crystal & space group & functional & formation energy from the elements [eV/atom] \\
\hline
Ga₄IrMg & Pmma & ML-DFT (r2SCAN) & -0.3 \\
IrNi₆Mn & P4/mmm & ML-DFT (r2SCAN) & -0.1 \\
Pb₂CaP₂ & P6₃/mmc & ML-r2SCAN+rVV10 & -0.5 \\
V₂MnNa₃O₆ & C2 & ML-r2SCAN+U & -2.3 \\
CsKH₆C₁₄N₄O₁₂ & P-1 & ML-r2SCAN+rVV10 & -0.5 \\
In₆K₇O₂F₂₃ & Cm & ML-DFT (r2SCAN) & -2.8 \\
Sr3SnPb4S8 & P21/m & ML-DFT (r2SCAN) & -1.3 \\
In12TbPt11Se36 & P3m1 & ML-HSE06+D3 & -0.6 \\
Al₂AgMg & Cmcm & ML-DFT (r2SCAN) & -0.1 \\
Zr₃Sc₂Gd₃O₉N₃ & R-3c & ML-hybrid DFT (HSE06) & -3.1 \\
ScBiSe₃ & Pnma & ML-r2SCAN+rVV10 & -1.2 \\
CoZn₅N₄ & Imm2 & ML-DFT (r2SCAN) & 0.0 \\